Ge impurity in HCP Co at T = 450 K by ML-r²SCAN => ΔG_seg at grain boundaries -0.3 eV
MgV2O3 (P-43m) by ML-HSE06 => clamped-ion dielectric permittivity ε(∞) 4.7
Rb3Hf2NCl10 (I4/mmm) by ML-r²SCAN+rVV10 => predicted E_gap 3.2 eV
MnRuRh6Ir (Cmmm) by ML-r²SCAN => shear modulus G 153 GPa
amorphous silicon aluminum tantalum oxide (Al/(Si+Al+Ta) = 0.33, Ta/(Si+Al+Ta) = 0.17) by ML-r²SCAN (remark: a learned potential made the glass) => energy of formation -3.0 eV atom⁻¹
MgBeTe2 (P63mc, hexagonal), 300 K by ML-r²SCAN+rVV10 => isotopically pure κ_ph 19 W/m·K
hexagonal NbSi2(10-11) on top of trigonal SnSe2(0001) by ML-r²SCAN+rVV10 (remark: this method failed a lab check) => ideal work of separation (W_sep) 1.4 J m⁻²
BaSr3Zr4O12 (Cm, monoclinic) by ML-r²SCAN => ΔE_f -3.6 eV atom⁻¹